Estimates, from a fitted model

# ML-estimated volume per atom [Å³/atom]; ML-estimated linear thermal expansion coefficient [ppm/°C]; ML-estimated bulk modulus [GPa]
P₂S₆O₂₁, 14.10 28 14.9
Ca₅H₈Ba₂I₄F₂O₄, 18.79 23 26.8
K6Na3InSb4, 35.7 30 19.0
TlH₆C₄N₄Cl₄, 15.00 31 10.8
Gd₀.₈₅Cs₀.₁₅Ni₅ (No. 191), 13.95 11 136
H₄N₃Br₄, 17.66 36 9.5
Ni2P2H12O13, 8.27 19 50.1
Li₂H₂Ir, 9.33 21 71
MnH8C2Se2N2O4, 12.46 21 18.6
SrTiF₅, 14.79 11 57
Y₈Ag₁₅C₃BrO₂₅, 14.15 13 106
SbSe, 27.4 18 39.8
Dy₅H₁₂SO₂Br₃ (No. 2), 13.76 19 39.2
CdC6Br4N2H4S3 (P212121), 17.89 25 10.5
Ba₁₀Ge₃Br₂O₁₇, 19.20 15 69
Si2Sn3P6O25, 12.97 6.3 66
Na2Zn2As3NO9, 13.76 18 48.2
EuIn, 31.2 21 33.8
Zr₃Cu₄Sn₄ (No. 12), 18.28 13 105
ErAg3Br6, 28.2 27 22.6
DyPt₂Sb₂, 21.2 12 118
Zr₂Ge, 19.82 9 125
Rb₃Nb₄F₁₅, 15.70 18 42.2
K₂SrBe₂F₈, 13.56 24 43.6
KH₅C₃BrO₃F₄, 12.53 33 10.6
H₂C₃ON₃Br₃, 17.23 33 9.3
Cs₄B₁₀H₄O₁₉, 13.46 25 26.6
Sm₃CP₄, 20.8 10 88
Ca₃Ga₂H₆SO₈F₈, 10.56 17 56
RbS₂MoO₈ (No. 194), 14.87 24 24.4
Mg6Cu16Si7-type Nb₆Ni₁₆Ge₇, 12.95 11 191
IrCl2O (Immm), 19.01 21 39.2